Estimated by a model fitted to DFT

[ML-estimated r²SCAN+rVV10] V3B2 (110) (P4/mbm)/YB6 (110) (Pm-3m) junction: separation work = 4.8 J m⁻²
[ML-estimated r²SCAN+rVV10] Cu3Au (111) (Pm-3m)/Sr2Si (010) (Pnma) junction (remark: this method failed a lab check: work of separation): separation work = 2 J m⁻²
[ML-estimated r²SCAN+rVV10] RhTe (10-11) (P63/mmc)/InSe (0001) (P63/mmc) junction (remark: this method failed a lab check: work of separation): separation work = 0.3 J m⁻²
[ML-estimated r²SCAN+rVV10] Ag (110) (Fm-3m)/Mo3Si (110) (Pm-3n) junction: separation work = 3.3 J m⁻²
[ML-estimated r²SCAN+rVV10] Mo2B (211) (I4/mcm)/OsAl2 (101) (I4/mmm) junction (remark: this method failed a lab check: work of separation): separation work = 4 J m⁻²
[ML-estimated r²SCAN+rVV10] Pm-3m PaIr3(111) on Fm-3m Ba2MgWO6(111) (remark: this method failed a lab check: work of separation): separation work = 2.2 J m⁻²
[ML-estimated r²SCAN+rVV10] Fd-3m MgCu2(111) on R-3m KErTe2(10-14) (remark: this method failed a lab check: work of separation): separation work = 1.2 J m⁻²
[ML-estimated r²SCAN+rVV10] P-3m1 Ta2C(0001) on I-42d MgSiAs2(110) (remark: this method failed a lab check: work of separation): separation work = 3 J m⁻²
[ML-estimated r²SCAN+rVV10] SrHfO3 (101) (Pnma)/BaSnO3 (100) (Pm-3m) junction: separation work = 3.1 J m⁻²
[ML-estimated r²SCAN+rVV10] FeCo (110) (Pm-3m)/YSi (010) (Cmcm) junction: separation work = 2.7 J m⁻²
[ML-estimated r²SCAN+rVV10] VH2 (111) (Fm-3m)/YNi2 (110) (Fd-3m) junction: separation work = 3 J m⁻²
[ML-estimated r²SCAN+rVV10] CaSnO3 (010) (Pnma)/FeAs2 (010) (Pnnm) junction: separation work = 1.4 J m⁻²